At the ML-r2SCAN+rVV10 level, AgLi2SbS4 (space group I-4) shows a rigidity modulus of 13.8 GPa.